Every entry in this file is a machine-learned estimate of what the listed functional would return, not a calculated or measured result. Some random noise has been added.

As for Sr incorporated on the Ge sublattice neighboring F incorporated on the Si sublattice in zinc blende GeSi (an ordered alloy), the pair binding energy (neutral defects, isolated defects minus complex) with ML-HSE06 comes out at about 3.73 eV.
For the interstitial-to-cluster binding energy of the P3V complex in diamond-cubic Ge (Fd-3m, No. 227) with one Cr atom in an interstitial position attached (remark: all defects neutral), ML-HSE06 yields 3.5 eV.
[ML-HSE06] The trap binding energy (last interstitial only, all species neutral, positive if trapped) for the vacancy-dopant cluster Bi3V in diamond-cubic germanium (Fd-3m) with interstitial Ru attached is 1.5 eV.
ML-HSE06 puts the binding energy (positive if they attract) (between neutral defects) for the Cr_Si-Mn_i associate in Si-I at 2.2 eV.
Entry for a complex of one vacancy and one Mg and two B on adjoining lattice sites in diamond-cubic Ge (Fd-3m): ML-HSE06 full dissociation energy (cost of separating the cluster into a vacancy and individual dopants, all neutral) = 1.5 eV.
Our ML-HSE06 estimate of the Eb for neutral pair from neutral constituents (positive means attraction) for a Sb–Hf defect pair (Sb_Ge–Hfᵢ) in diamond-cubic Ge (Fd-3m, No. 227) is 0.0 eV.
ML-HSE06 | a Cu–Nb defect pair (Cu_Ge–Nb_Ge) in zinc-blende Si0.5Ge0.5 (F-43m, chemically ordered alloy) | pairing energy (> 0 is attractive) for neutral defects | about 1.22 eV
The ML-HSE06 pair binding energy for neutral defects (positive = bound) for Al on Si's site next to Ge on Si's site in diamond cubic Si (Fd-3m) is 0.0 eV.
The binding energy (positive if they attract) (between neutral defects) that ML-HSE06 assigns to Ge-site F adjacent to Si-site Fe in zinc blende SiGe (an ordered alloy) is 2.3 eV.
The ML-HSE06 prediction for the E_bind (neutral defects, positive = bound) of Be on Ge's site next to Pt on Si's site in zinc-blende SiGe (F-43m, an ordered alloy) is 0.5 eV.
As for Cd on Ge's site next to Ru on Ge's site in diamond-cubic Ge (Fd-3m), the association energy (energy released on pairing) for neutral defects with ML-HSE06 comes out at -0.04 eV.
